Estimates for ideal, clean interfaces

crystal & method & remark & interface separation energy [J m-2] \\
\hline
Nb$_{3}$B$_{4}$(001) (Immm) on Ti$_{2}$GaN(10-10) (P6$_{3}$/mmc) & ML-estimated r²SCAN+rVV10 & - & 3.26 \\
Sn(110) (I4$_{1}$/amd) on ScN(100) (Fm-3m) & ML-estimated r²SCAN+rVV10 & this method failed a lab check: work of separation & 0.69 \\